Machine-learning estimates, not calculations

According to ML-predicted HSE06, Be on Al's site next to Ti on Al's site in rhombohedral LaAlO3 in R-3c (remark: shallow levels aren't counted) has a transition level above valence band (0/-1) of 4.21 eV.
According to ML-estimated HSE06, the (Ga<sub>O</sub> + Ga<sub>Si</sub>) complex in α-quartz SiO<sub>2</sub> in P3<sub>2</sub>21, #154 (remark: shallow levels aren't counted) has a transition level above valence band (0/-1) of 5.31 eV.